formula & symmetry & method & result \\
\hline
BiAgS2 & R-3m, no. 166 & ML-r²SCAN shifted to the HSE06 gap with spin–orbit coupling & predicted E_onset − Eg 0.742 eV \\
SnInMo & Fddd, no. 70 & ML-r2SCAN meta-GGA & maximum plasma frequency 2.88 eV \\
ZrSc5CuP3Ru4 & P4/mmm & ML-r2SCAN meta-GGA & energy of the lowest plasmon mode 17.4 eV \\
Sr3BaO4 & Cmmm, no. 65 & ML-r²SCAN shifted to the HSE06 gap & RI at 589 nm 1.89 \\